Crystal & Space group & System & Method & Result \\
\hline
tetragonal KRbZn$_2$Si$_8$O$_{19}$ & P4mm, no. 99 & (110) facet, from the bulk band edges & ML-r²SCAN & electron affinity 2.35 eV \\
tetragonal TlBa$_2$Cr$_2$F$_{11}$ & I4/mmm, no. 139 & - & ML-r2SCAN+U & atomic volume 16.4 A^3/atom \\